Estimated by a model fitted to DFT

ML-HSE06 run on 3C-SiC (F-43m), substitutional N on the C site complexed with the Be interstitial (N(C)–Be(i)) finished: binding energy Eb (N(C)^+1 + Be(i)^+2 ⇌ (N(C)–Be(i))^+3, energy released on pairing) = -1.11 eV